These calculated values have been blurred a little, so none is exact.

The approximate r2SCAN+rVV10 with HSE06 band edges functional places the p-type Schottky barrier for NbAs(001) on AgGaSe2(110) (remark: this method failed a lab check: a barrier's change between two metals on one substrate) at about 1.63 eV.
We consider RhAs on β-Ga2O3(-201) (remark: this method failed its lab check), for which the approximate r2SCAN with HSE06 band edges p-type Schottky barrier is 3.11 eV.
Question: For crystalline Mo3AlN4 on amorphous HfSiO4 with 4.5 O/nm² between them (remark: a learned potential made the glass; doubtful), what is the p-type Schottky barrier in approximate r2SCAN with HSE06 band edges? Answer: 3.18 eV.
For reference, the approximate r2SCAN with HSE06 band edges p-type Schottky barrier for a film of ZrRu on Si(001) (remark: this method failed its lab check) is about 1.18 eV.
